The room-temperature ML-estimated static dielectric constant ε(0) for P-421m Ba2CdGe2O7 is approximately 9.5.